Q: What does ML-HSE06 + SOC give for an InP0.9375As0.0625/Al0.1875In0.8125P heterostructure, pseudomorphic on GaAs(001) (remark: this method failed a lab check)?
A: The band offset CBM(In0.8125Al0.1875P) − CBM(InAs0.0625P0.9375) is 0.31 eV.

Task: estimate the ML-HSE06 + SOC result for AlAs0.5625Sb0.4375/In0.0625Al0.5Ga0.4375As0.8125P0.1875 on In0.125Ga0.875As(001) (remark: this method failed a lab check).
Answer: band offset CBM(In0.0625Al0.5Ga0.4375As0.8125P0.1875) − CBM(AlAs0.5625Sb0.4375) 0.13 eV

Task: estimate the ML-HSE06 + SOC result for InAs0.375P0.625/Zn0.3125Mg0.6875Se0.3125Te0.6875 on InAs(001) (remark: this method failed a lab check).
Answer: band offset CBM(Zn0.3125Mg0.6875Se0.3125Te0.6875) − CBM(InAs0.375P0.625) 1.18 eV

Q: What does ML-HSE06 + SOC give for a GaSb0.625As0.375/Al0.625In0.375As heterostructure, pseudomorphic on InP(001) (remark: this method failed a lab check)?
A: The band offset CBM(In0.375Al0.625As) − CBM(GaAs0.375Sb0.625) is 0.13 eV.